| Formula | Symmetry | System | Method | Adsorption energy of CH3 by HSE06 [eV] |
|---|---|---|---|---|
| Y$_{8}$ZrN$_{6}$ | No. 148 | (10$\bar{1}$4) surface plane | an ML model of the study of adsorption in HSE06 (starting from r2SCAN's structures) | -0.32 |